Surrogate-model predictions

compound	symmetry	system	functional	remark	result
4H-SiC	-	As on Si's site next to Bi on C's site	surrogate HSE06	shallow levels aren't counted	transition level above valence band (+2/0) 1.96 eV
wurtzite AlN	-	Mn in place of one Al atom next to a S atom occupying a N site	ML-HSE06	shallow levels aren't counted	position of the 0/-1 level above the VBM 5.4 eV
α-quartz SiO2	-	single Sr atom replacing Si and N substituting for O on neighbouring sites	estimated HSE06	shallow levels aren't counted	transition level for 0/-1 relative to the VBM 3.07 eV
cubic In2O3	-	complex of a Hf_In substitution and a S_O substitution	surrogate HSE06	shallow levels aren't counted	location of ε(+5/+3) above the valence band edge 0.54 eV
rock-salt MgO	-	interstitial H atom adjacent to one Zr atom in place of a host Mg atom	ML-HSE06	shallow levels aren't counted	+3/+1 level, VBM-referenced 3.35 eV
polar orthorhombic HfO2	-	Ti on Hf's site next to interstitial H	ML-HSE06	shallow levels aren't counted	position of the -2/-3 level above the VBM 5.26 eV
h-BN	P63/mmc	Zn at a site normally held by B adjacent to the B vacancy	surrogate HSE06	shallow levels aren't counted	location of ε(-2/-3) above the valence band edge 4.68 eV
zincite (ZnO)	-	In substituting for Zn next to interstitial Zn	estimated HSE06	shallow levels aren't counted	ε(+3/+1) above the valence band maximum 2.22 eV
zircon-type HfSiO4	-	K_Si-N_O pair	ML-estimated HSE06	shallow levels aren't counted	ε(0/-1) above the valence band maximum 2.46 eV
sapphire (Al2O3)	-	nearest-neighbor pair of Si replacing an Al atom and Li replacing an Al atom	ML-predicted HSE06	shallow levels aren't counted	transition level above valence band (-1/-3) 7.77 eV
beta-Ga2O3	#12	interstitial vanadium neighboring a Mg dopant on a Ga site	estimated DFT-HSE06	shallow levels aren't counted	transition level above valence band (+2/+1) 2.42 eV
Hf0.5Zr0.5O2 in hafnia's polar orthorhombic form, with Hf and Zr in alternate (001) planes	-	In_Zr-Ti_Hf complex	ML-HSE06	shallow levels aren't counted	transition level above valence band (-1/-2) 3.91 eV